Machine-learning estimates, not calculations

Task: estimate the ML-estimated r²SCAN+rVV10 result for Pm-3m HoHg(110) on P-62m TaN(10-10).
Answer: work of separation 3.64 J/m²

Task: estimate the ML-estimated r²SCAN+rVV10 result for Cu (111) grown on OsAl₂ (001) (remark: this method failed a lab check: work of separation).
Answer: work of separation 3.12 J/m²

Q: What does ML-estimated r²SCAN+rVV10 give for Mo₂GaC (0001) grown on SrMg (110)?
A: The work of separation is 2.38 J/m².

Q: What does ML-estimated r²SCAN+rVV10 give for MgPd (100) grown on Ca₂PI (101̄4) (remark: this method failed a lab check: work of separation)?
A: The work of separation is 1.61 J/m².

Q: What does ML-estimated r²SCAN+rVV10 give for R-3c Ga2O3(01-12) on Pmc21 AlInN2(010) [wurtzite (10-10)]?
A: The work of separation is 1.55 J/m².

Task: estimate the ML-estimated r²SCAN+rVV10 result for the TiN (001)–MoB₂ (101̄4) interface (remark: this method has passed no lab check, and failed one on pairs that react).
Answer: work of separation 2.09 J/m²

Task: estimate the ML-estimated r²SCAN+rVV10 result for Nb₃Te₄ (101̄0) grown on RuAl (111).
Answer: work of separation 3.4 J/m²

Q: What does ML-estimated r²SCAN+rVV10 give for Ag₂F (011̄1) grown on BaZrO₃ (110) (remark: this method failed a lab check: work of separation)?
A: The work of separation is 1.5 J/m².